Estimated by a model fitted to DFT

At the surrogate HSE level, the Si–vacancy complex (Si_{Ga}–V_{N}) in gallium(III) nitride (GaN) shows an association energy (Si_{Ga}⁺¹ + V_{N}⁺³ -> (Si_{Ga}-V_{N})⁺⁴, > 0 is attractive) of -1.58 eV.
According to ML-estimated HSE, the Li–Na complex (Li_{Zr}–Na_{Zr}) in monoclinic zirconium dioxide (P2₁/c) has an association energy (Li_{Zr}⁻¹ + Na_{Zr}⁻³ -> (Li_{Zr}-Na_{Zr})⁻⁴, > 0 is attractive) of 0.5 eV.
At the estimated HSE level, the N–Na complex (Nᵢ–Naᵢ) in germanium (Ge) shows an association energy (Nᵢ⁰ + Naᵢ⁺¹ -> (Nᵢ-Naᵢ)⁺¹, > 0 is attractive) of 0.54 eV.
According to estimated HSE, La on Hf's site next to interstitial Hf in HfZrO4 (Pc) (an ordered alloy) has an association energy (neutral defects, > 0 is attractive) of 4.43 eV.
According to ML-HSE, the Nb–F complex (Nb_{Hf}–Fᵢ) in m-hafnia has an association energy (Nb_{Hf}⁺¹ + Fᵢ⁻¹ -> (Nb_{Hf}-Fᵢ)⁰, > 0 is attractive) of 0.35 eV.
At the surrogate HSE level, the Ga–Cr complex (Ga_{Si}–Crᵢ) in α-quartz silicon dioxide shows an association energy (Ga_{Si}⁻¹ + Crᵢ⁺² -> (Ga_{Si}-Crᵢ)⁺¹, > 0 is attractive) of 3.03 eV.
According to ML-estimated HSE, interstitial F next to interstitial S in 2H-WS2 (P63/mmc) has an association energy (Fᵢ⁻¹ + Sᵢ⁰ -> (Fᵢ-Sᵢ)⁻¹, > 0 is attractive) of 0.27 eV.
At the estimated HSE level, the Ga–Ga complex (Ga_{Ge}–Ga_{Ge}) in α-quartz germania (P3₁21) shows an association energy (neutral defects, > 0 is attractive) of 0.9 eV.
According to surrogate HSE, the In–Li complex (In_{Sn}–Li_{Sn}) in rutile stannic oxide (P4₂/mnm) has an association energy (In_{Sn}⁻¹ + Li_{Sn}⁻³ -> (In_{Sn}-Li_{Sn})⁻⁴, > 0 is attractive) of -1.17 eV.
At the surrogate HSE level, Sn on Al's site next to Ti on Al's site in α-Al2O3 (R-3c) shows an association energy (Sn_{Al}⁺¹ + Ti_{Al}⁺¹ -> (Sn_{Al}-Ti_{Al})⁺², > 0 is attractive) of -0.4 eV.
At the ML-estimated HSE level, the Hf–Na complex (Hf_{Ga}–Naᵢ) in monoclinic gallium(III) oxide shows an association energy (Hf_{Ga}⁺¹ + Naᵢ⁺¹ -> (Hf_{Ga}-Naᵢ)⁺², > 0 is attractive) of -0.34 eV.
At the ML-predicted HSE level, the Si–O complex (Si_{Ga}–Oᵢ) in gallium(III) arsenide (GaAs) shows an association energy (Fermi energy at the conduction band edge, > 0 is attractive) of 0.32 eV.
At the ML-estimated HSE level, Mn on Al's site next to Na on Al's site in wurtzite AlN (P63mc) shows an association energy (Mn_{Al}⁺² + Na_{Al}⁰ -> (Mn_{Al}-Na_{Al})⁺², > 0 is attractive) of 0.62 eV.
At the surrogate HSE level, Cd on In's site next to interstitial Na in zinc-blende InP (F-43m) shows an association energy (neutral defects, > 0 is attractive) of 1.78 eV.
At the ML-estimated HSE level, the Be–Na complex (Be_{Zn}–Na_{In}) in monoclinic IGZO (InGaZnO₄) (P2/m) (an ordered alloy) shows an association energy (Be_{Zn}⁰ + Na_{In}⁻¹ -> (Be_{Zn}-Na_{In})⁻¹, > 0 is attractive) of 0.35 eV.
At the ML-HSE level, Mg on La's site next to Y on La's site in hexagonal La2O3 (P-3m1) shows an association energy (neutral defects, > 0 is attractive) of 0.14 eV.
At the ML-estimated HSE level, the P–vacancy complex (P_{As}–V_{Ga}) in CuAu-type In₀.₅Ga₀.₅As (an ordered alloy) shows an association energy (Fermi energy at the conduction band edge, > 0 is attractive) of 0.15 eV.
According to surrogate HSE, Cu on Ga's site next to interstitial Cr in zinc-blende GaSb (F-43m) has an association energy (Cu_{Ga}⁻¹ + Crᵢ⁺¹ -> (Cu_{Ga}-Crᵢ)⁰, > 0 is attractive) of 1.02 eV.
According to ML-estimated HSE, the Mo–Ni complex (Mo_{Cd}–Niᵢ) in cadmium telluride (CdTe) has an association energy (neutral defects, > 0 is attractive) of 0.24 eV.
At the ML-estimated HSE level, As on C's site next to a vacancy of C in 4H-SiC (P63mc) shows an association energy (neutral defects, > 0 is attractive) of 2.08 eV.
According to ML-estimated HSE, the Bi–Cl complex (Bi_{C}–Clᵢ) in cubic diamond (carbon) has an association energy (neutral defects, > 0 is attractive) of 2.1 eV.
At the surrogate HSE level, a complex of a substitutional vanadium atom and the Cu interstitial in silicon (Si) shows an association energy (Fermi energy at the conduction band edge, > 0 is attractive) of 0.89 eV.
According to ML-HSE, Li on Zn's site next to interstitial C in wurtzite ZnO (P63mc) has an association energy (neutral defects, > 0 is attractive) of 2.91 eV.
According to ML-estimated HSE, the Ga–Ta complex (Ga_{O}–Ta_{Hf}) in zircon-type hafnium orthosilicate has an association energy (Ga_{O}⁻² + Ta_{Hf}⁻¹ -> (Ga_{O}-Ta_{Hf})⁻³, > 0 is attractive) of 1.21 eV.
At the ML-HSE level, the Ba–Ti complex (Ba_{Mg}–Ti_{Mg}) in magnesia (MgO) shows an association energy (neutral defects, > 0 is attractive) of 0.19 eV.
At the surrogate HSE level, Cl on P's site next to interstitial H in zinc-blende GaP (F-43m) shows an association energy (Cl_{P}⁰ + Hᵢ⁻¹ -> (Cl_{P}-Hᵢ)⁻¹, > 0 is attractive) of 0.78 eV.
According to estimated HSE, Al on Sn's site next to La on Sn's site in alpha-SnO (P4/nmm) has an association energy (neutral defects, > 0 is attractive) of 0.75 eV.